# Approximate values from a learned model for known or invented materials

With an ML model of the study of a defect (r2SCAN, against HSE06's band edges), we obtain for an interstitial N atom in palladium selenide (PdSe) (space group P4_2/mbc, #135) (remark: further charges may be stable) a defect formation energy at mid-gap under the most favorable growth conditions of 4.00 eV.

Calculations on Cu on Zn's site in CuZn2SeO6 (space group Cc) (in the growth that favours it most) with ML-r2SCAN with HSE06 band edges (remark: further charges may be stable) yield a formation energy with the Fermi level at midgap of 0.23 eV.

With an ML model of the study of a defect (r2SCAN+rVV10, against HSE06's band edges), we obtain for an interstitial Cu atom in ordered Mg0.75Cd0.25Te (space group P-43m, #215) (remark: further charges may be stable) a defect formation energy at mid-gap under the most favorable growth conditions of 1.07 eV.

Calculations on a Sr antisite on the Cd site in strontium cadmium selenide (SrCdSe2) (space group Pna2_1, #33) (in the growth that favours it most) with ML-r2SCAN+rVV10 with HSE06 band edges (remark: further charges may be stable) yield a formation energy with the Fermi level at midgap of 0.68 eV.

Calculations on a native Se interstitial in Rb4UTl6Cu2Se10 (space group Ccc2, #37) (in the growth that favours it most) with ML-r2SCAN with HSE06 band edges (remark: further charges may be stable) yield a formation energy with the Fermi level at midgap of 0.65 eV.

With ML-r2SCAN with HSE06 band edges, we obtain for an interstitial K atom in cooperite (PtS) (in the growth that favours it most) (remark: further charges may be stable) a formation energy with the Fermi level at midgap of 3.80 eV.

Calculations on C on Sb's site in Ti2Pd2GaSb (space group I-42d) (in the growth that favours it most) with ML-r2SCAN with HSE06 band edges (remark: further charges may be stable) yield a formation energy with the Fermi level at midgap of 5.36 eV.

With ML-r2SCAN with HSE06 band edges, we obtain for a F vacancy in TaClF8 (space group Pcca, #54) (in the growth that favours it most) (remark: further charges may be stable) a formation energy with the Fermi level at midgap of 1.06 eV.